Approximate values from a learned model for possibly hypothetical materials.

Calculations on perovskite YScO₃ (100) with an orthorhombic Sc₂Se₃ (001) overlayer with ML-r2SCAN+rVV10 with HSE06 band edges yield a valence offset (film less substrate) of 2.3 eV. Calculations on BaGeHgSe₄ (Ama2) with ML-r2SCAN+rVV10 yield a mean electron mass of 0.5 electron masses. Calculations on the (001) surface of DyRu2Zr (Pmma) with ML-RPBE yield an adsorption energy of N by RPBE of -0.8 eV. Calculations on CsK₂OsO₄ (cesium potassium osmium oxide) (I4̄m2) with ML-r2SCAN yield an electronic permittivity by r2SCAN of 3.4. Calculations on In (101) on MgTiO₃ (101̄4) (ilmenite structure) with ML-r2SCAN+rVV10 with HSE06 band edges yield an electron barrier of 0.9 eV. Calculations on As₉InTe₃(101̄0) surface (P6₃mc) (from the bulk band edges) with ML-r2SCAN+rVV10 yield an ionization potential of 4.8 eV. With ML-r2SCAN+rVV10, we obtain for Cs₃AuI₂ (cesium gold iodide) (Amm2) a hole mass of 2.3 m_e. With ML-r2SCAN+rVV10, we obtain for TaCoTe₃ in bilayer form (remark: this method failed a lab check) a work of separation of 0.34 J/m². With ML-PBEsol, we obtain for Nd₃Mg₅Si₁₀ (neodymium magnesium silicide) (P3̄) a bulk modulus of 72 GPa. With ML-r2SCAN, we obtain for amorphous Si66Zr22Al12 oxynitride with 82% N (remark: a learned potential made the glass) a static dielectric constant of 12. Calculations on the Y-Pt-In compound Y₄Pt₃In (Pmm2) with ML-r2SCAN yield an energy of formation of -1.1 eV per atom. With ML-HSE06, we obtain for H₂Mg₃O₁₀Rb₂V₂ (C2/m) an electronic permittivity of 2.9. Calculations on CdGe₂HgK₄Te₈ (P1̄) with ML-r2SCAN yield a bulk modulus of 15 GPa. Calculations on La3BiRh (C2/m) with ML-r2SCAN yield a plasma frequency of 1.9 eV. Calculations on amorphous aluminum silicon oxynitride (Al₀.₅Si₀.₅O₁.₃₈₄N₀.₂₄₄) with ML-r2SCAN (remark: a learned potential made the glass) yield a static dielectric constant of 6.7. With ML-r2SCAN+U, we obtain for neutral V_S in MnP₂S₄ (I4₁/a) (at the S-rich extreme) a defect formation energy of 1.6 eV.